Estimates for ideal, clean interfaces

ML-estimated r2SCAN+rVV10 run on hexagonal C(0001) grown on tetragonal Cr₅B₃(101) finished: work of separation per unit area = 0.69 J/m2
ML-estimated r2SCAN+rVV10 run on cubic ScPd₃(100) grown on orthorhombic Ir₂Si(001) finished: work of separation per unit area = 3.92 J/m2
ML-estimated r2SCAN+rVV10 run on P-62m Pd2Si(0001) on P6/mmm TiB2(0001) finished: work of separation per unit area = 4.72 J/m2
ML-estimated r2SCAN+rVV10 run on I4/mcm Fe2B(211) on I4/mmm Bi2O2Se(103) (remark: this method failed a lab check: work of separation) finished: work of separation per unit area = 1.58 J/m2
ML-estimated r2SCAN+rVV10 run on cubic LuIr₂(111) grown on orthorhombic CuSe₂(101) finished: work of separation per unit area = 3.36 J/m2
ML-estimated r2SCAN+rVV10 run on hexagonal Ta₅N₆(0001) grown on rhombohedral LaAlO₃(0001) (remark: this method failed a lab check: work of separation) finished: work of separation per unit area = 2.65 J/m2
ML-estimated r2SCAN+rVV10 run on orthorhombic NiSi(001) grown on tetragonal AuBr(001) (remark: this method failed a lab check: work of separation) finished: work of separation per unit area = 0.45 J/m2
ML-estimated r2SCAN+rVV10 run on trigonal Ta₂N(101̄0) grown on hexagonal ZnO(101̄0) (remark: this method failed a lab check: work of separation) finished: work of separation per unit area = 2.73 J/m2
ML-estimated r2SCAN+rVV10 run on tetragonal NbAs(103) grown on tetragonal Mo₃B₂(110) finished: work of separation per unit area = 3.58 J/m2
ML-estimated r2SCAN+rVV10 run on tetragonal Nb₄N₅(100) grown on cubic InP(111)B (remark: this method failed a lab check: work of separation) finished: work of separation per unit area = 1.92 J/m2
ML-estimated r2SCAN+rVV10 run on rhombohedral PtTe(0001) grown on tetragonal KInTe₂(110) (remark: this method failed a lab check: work of separation) finished: work of separation per unit area = 0.34 J/m2
ML-estimated r2SCAN+rVV10 run on cubic Cu(100) grown on orthorhombic Hf₃AlN(010) finished: work of separation per unit area = 4 J/m2
ML-estimated r2SCAN+rVV10 run on cubic YRh₂(110) grown on tetragonal BaWO₄(112) (remark: this method failed a lab check: work of separation) finished: work of separation per unit area = 1.17 J/m2
ML-estimated r2SCAN+rVV10 run on Fm-3m Th(111) on Immm Sr2PdO3(001) (remark: this method failed a lab check: work of separation) finished: work of separation per unit area = 1.55 J/m2
ML-estimated r2SCAN+rVV10 run on Fm-3m SnF3(111) on Pnma SrCO3(001) finished: work of separation per unit area = 0.88 J/m2
ML-estimated r2SCAN+rVV10 run on I4/mmm Hf3Te2(001) on Pa-3 PtP2(100) (remark: this method failed a lab check: work of separation) finished: work of separation per unit area = 0.54 J/m2
ML-estimated r2SCAN+rVV10 run on tetragonal MoSi₂(110) grown on orthorhombic BiTi₈O₇(010) finished: work of separation per unit area = 2.15 J/m2
ML-estimated r2SCAN+rVV10 run on cubic Fe₄N(110) grown on orthorhombic Ni₂Si(100) finished: work of separation per unit area = 4.82 J/m2
ML-estimated r2SCAN+rVV10 run on orthorhombic V₂B₃(010) grown on cubic CdTe(100) (remark: this method failed a lab check: work of separation) finished: work of separation per unit area = 1.97 J/m2
ML-estimated r2SCAN+rVV10 run on tetragonal ZrSiS(001) grown on cubic Fe₃Si(100) finished: work of separation per unit area = 2 J/m2
ML-estimated r2SCAN+rVV10 run on Fd-3m HfMo2(100) on Pm-3m ScPd3(100) finished: work of separation per unit area = 4.33 J/m2
ML-estimated r2SCAN+rVV10 run on P63/mmc Tc(0001) on P42/mnm MoO2(101) finished: work of separation per unit area = 3.11 J/m2
ML-estimated r2SCAN+rVV10 run on cubic CdS(100) grown on orthorhombic Ba₂PdF₆(100) finished: work of separation per unit area = 0.72 J/m2
ML-estimated r2SCAN+rVV10 run on Au(001) on ZnAl2O4(001) (spinel structure) (remark: this method failed a lab check: a work of adhesion's change between two substrates) finished: interface separation energy = 0.78 J/m2